Surrogate-model predictions

estimated r2SCAN predicts that Ta on Ga moving with a neighbouring V_Ga, q = -2 in Ga2O3 (β-phase) has a migration barrier of 2.47 eV.
ML-predicted HSE06 gives the Au_Si–V_Si complex in the 0 charge state in SiC (4H) a migration barrier of 4.44 eV.